Surrogate-model predictions

ML-r2SCAN+rVV10 gives Fm-3m Ir(111) on Pm-3m FeNi₃(110) a work of separation of 4.68 J/m². ML-r2SCAN+rVV10 gives Pm-3m ZrRh₃(100) on P-62m Pd₂Ge(10-10) a work of separation of 3.82 J/m². ML-r2SCAN+rVV10 predicts that I4/mmm MoSi₂(110) on P2₁/m PbTi₃O₇(001) (remark: this method failed a lab check: work of separation) has a work of separation of 1.31 J/m². ML-r2SCAN+rVV10 gives Cmcm ZrSi₂(010) on P6/mmm TaB₂(0001) a work of separation of 5.18 J/m². ML-r2SCAN+rVV10 gives Fm-3m Rh(111) on R-3m RbDyS₂(10-11) (remark: this method failed a lab check: work of separation) a work of separation of 1.29 J/m². ML-r2SCAN+rVV10 predicts that Fm-3m YP(100) on Pm-3m MgPd(110) has a work of separation of 1.45 J/m². ML-r2SCAN+rVV10 gives Cmcm DyCl₃(001) on Fm-3m NaCl(110) a work of separation of 0.18 J/m². ML-r2SCAN+rVV10 gives Ca(111) deposited on W-terminated W₂B(001) (remark: this method has passed no lab check, and failed one on pairs that react) a work of separation of 2.44 J/m².